crystal, space group, system, theory, remark, result
paulmooreite (As2O5Pb2), -, -, ML-r2SCAN meta-GGA, -, hole effective mass 2.46 m_0
N6WZr3, R3, "Zr vacancy hopping, ion charge: 3, path: the easiest", ML-HSE06 on a learned potential's paths, -, activation energy for migration 2.30 eV
Fe2GaGe3La2, P1, (110) surface plane, an ML model of the study of adsorption in HSE06 (starting from r2SCAN's structures), -, HSE06 ΔE_ads(O) -1.25 eV
a-Ge0.83Te0.07Ti0.06Si0.04O2, -, -, ML-r2SCAN with HSE06's shift, a learned potential made the glass; this method failed a lab check, estimated optical band gap (Tauc) 4.85 eV
C12H7FO3, C2/c, -, ML-r2SCAN+rVV10, -, enthalpy of formation -0.29 eV atom⁻¹
a-Si0.43Ta0.29Sc0.28OxNy (N/(N+O) = 0.25), -, -, ML-r2SCAN meta-GGA, a learned potential made the glass, formation energy per atom -2.60 eV atom⁻¹
As5Ba3La6Sb10, P4mm, -, ML-r2SCAN meta-GGA, -, estimated E_gap 0.00 eV
BaBi14In14Se38Ti, P-3, -, ML-r2SCAN+rVV10, -, hole effective mass 3.3 m_0
"interface of BiAlO3 with LaAl0.75Sc0.25O3, coherently strained to (001)-oriented AgNbO3", -, -, an ML model of a dielectric-dependent hybrid+SOC, this method failed a lab check, E_c(LaAl0.75Sc0.25O3) - E_c(BiAlO3) 2.48 eV
LaSn3/AlN(0001) Schottky junction, -, -, ML-r2SCAN with HSE06 band edges, this method failed a lab check, n-type barrier height 2.33 eV
a-Ta0.5Hf0.27Y0.14Al0.09O2.135, -, -, ML-r2SCAN with HSE06's shift, a learned potential made the glass; this method failed a lab check, estimated optical band gap (Tauc) 4.88 eV
NbPd5Pt6, R-3m, -, ML-r2SCAN meta-GGA, -, enthalpy of formation -0.29 eV atom⁻¹
BeNi2Ti5Y, F-43m, -, ML-r2SCAN meta-GGA, -, enthalpy of formation -0.13 eV atom⁻¹
BeGaO5Sr, C2, -, ML-r2SCAN meta-GGA, -, m_e* 4.9 m_0
Ni3S4Ta, P-43m, -, ML-r2SCAN meta-GGA, -, electrical resistivity at 300 K 86 micro-ohm cm
cubic CsCl(110)/rhombohedral RbLaO2(0001) junction, -, -, ML-r2SCAN+rVV10, this method failed a lab check, ideal work of separation 0.25 J/m2